Machine-learning estimates, not calculations

When the C-I pair (CGe–IO) in α-quartz germania [P3121] is calculated with ML-estimated HSE06, the binding energy Eb (positive if bound) for C_Ge^{•} + I_O^{•} → (C_Ge-I_O)^{••} is 1.48 eV.

When Ge on Ga's site next to Mn on Ga's site in wurtzite GaN [P63mc] is calculated with ML-predicted HSE06, the binding energy Eb (positive if bound) for neutral defects is 2.12 eV.

When Mo_i migration in tungsten disulfide [P63/mmc] (bulk 2H, singly positive) is calculated with estimated HSE06, the migration barrier is 1.16 eV.

When Ge migration by the interstitial mechanism in LiTaO3 [R3c] (rhombohedral, charge +4) is calculated with estimated r2SCAN, the migration barrier is 2.63 eV.